Estimated by a model fitted to DFT

Compound; Symmetry; Case; Method; Remark; Result
α-SnO; -; complex of the Sn_i defect and Zr substituting for Sn at nearest-neighbour separation; ML-HSE06; shallow levels aren't counted; transition level above valence band (+2/0) 0.55 eV
InGaZnO4; P2/m; first-neighbour pair formed by an interstitial Mn atom and Lu at a site normally held by Zn, an ordered alloy; surrogate HSE06; shallow levels aren't counted; E(+3/+2) − E_VBM 1.69 eV
m-HfO2; -; Cu_Hf substitutional defect paired with the Cr_i defect at nearest-neighbour distance; surrogate HSE06; shallow levels aren't counted; ε(+1/0) above the valence band maximum 2.27 eV
alpha-quartz GeO2; P3121; interstitial nitrogen beside a sulfur atom occupying an oxygen site; ML-estimated HSE06; shallow levels aren't counted; position of the -1/-2 level above the VBM 5.22 eV
cubic BN; -; complex of Fe at a B site and a Mn atom at an interstitial site; ML-estimated HSE06; shallow levels aren't counted; transition level for +2/+1 relative to the VBM 1.82 eV
cuprite (Cu2O); -; Ti in place of one Cu atom paired with a Cu interstitial; surrogate HSE06; shallow levels aren't counted; +2/+1 level relative to the VBM 0.84 eV
β-Si3N4; -; one Al atom in place of a host Si atom in the first coordination shell of Al substituting for Si; estimated HSE06; shallow levels aren't counted; transition level above valence band (-1/-2) 1.58 eV
corundum (Al2O3); -; C_O-O_i pair; ML-estimated HSE06; shallow levels aren't counted; location of ε(+4/+3) above the valence band edge 1.75 eV
HfZrO4; Pc; Zr vacancy beside Sr substituting for Hf, an ordered alloy; ML-estimated HSE06; shallow levels aren't counted; 0/-2 thermodynamic level (from VBM) 1.47 eV
monoclinic ZrO2; P21/c; one Ba atom in place of a host Zr atom next to C substituting for Zr; ML-HSE06; shallow levels aren't counted; -2/-4 level, VBM-referenced 4.65 eV
β-Ga2O3; -; complex of substitutional Be on the Ga sublattice and a Mo atom occupying a Ga site; ML-predicted HSE06; shallow levels aren't counted; transition level above valence band (+2/+1) 1.79 eV
cubic diamond (C); -; Y at a site normally held by C as a nearest neighbour of In on the C sublattice; estimated HSE06; shallow levels aren't counted; transition level above valence band (0/-1) 4.34 eV